Approximate values: calculated results with some random noise added.

The approximate r2SCAN+rVV10 with HSE06 band edges VBO (HfNI − PtSeTe) for PtSeTe on HfNI (remark: this method failed a lab check: barrier for holes) is -0.29 eV.
In this work, the pair binding energy (neutral pair from neutral constituents, positive = bound) for a pair made of P replacing Ge and Sb replacing Si in zinc blende SiGe (No. 216, ordered mixed crystal) at the approximate HSE level is 0.6 eV.
Approximate r2SCAN with HSE06 band edges | LaTe on AlN(000-1) (remark: this method failed its lab check) | n-type Schottky barrier height | 3.20 eV
In this work, the pair binding energy (Fermi level in the middle of the gap, positive = bound) for S on Ge's site next to Sn on Ge's site in diamond-cubic Ge (Fd-3m) at the approximate HSE level is 0.1 eV.
Density functional theory with approximate r2SCAN (VASP, unrelaxed) puts the electron SBH shift for the P-doped a-Ti0.50(Si,Ge)0.50/Si0.5Ge0.5 contact (wide sample 3, dopant on Si site 3 in plane 5, coordination: 1 Ge + 3 Si) at about -0.53 eV.
Next is a pair made of Al replacing Ga and the O self-interstitial in InGaZnO4 (No. 10, ordered mixed crystal), where approximate PBE0 puts the trap level E_t − E_v (0/+) at 1.50 eV.
Approximate r²SCAN predicts the E_m along [1 0 1] for Sb_i migration in monoclinic ZrO2 (No. 14, q = +5) (remark: r2SCAN's barrier changed by -0.31 eV from the smaller supercell to the larger, so it may not be converged in the cell's size) to be 2.42 eV.
According to approximate r2SCAN+rVV10 with HSE06 band edges, the VBO (ThSe2 − Te) for Pnma ThSe2(101) on P3121 Te(10-10) equals about -0.9 eV.
